Estimates, from a fitted model

For each compound: ML-estimated Debye θ [K]; ML-estimated bulk modulus B [gigapascals]
CdOTb, 292, 96
Hg₂Se₃Sr, 163, 39.3
La₄Mn₂In₀.₉₄Ge₁.₆Pb₂.₄, 191, 57
DyGeKS₄, 227, 28.5
H₄NO₅V₆W (P1̄, no. 2), 533, 173
ErIn₅Ru, 237, 82
CrSb₃Sr₃, 206, 39.8
Mn2PRh0.4Ru0.6, 398, 153
PSe2, 157, 15.7
ScAsRu, 377, 156
CdGe0.9Sn0.1P2, 333, 77
Pd₂.₅₀₂Pt₀.₂₅Au₀.₃₈Sn₀.₈₆₈, 246, 164
InO₂Rb, 358, 97
Bi₃Li₃Sr₂Te₈, 169, 29.8
Ni₄Sb₅.₅Sn₆.₅, 254, 87
PtGe₀.₈B₀.₂, 244, 181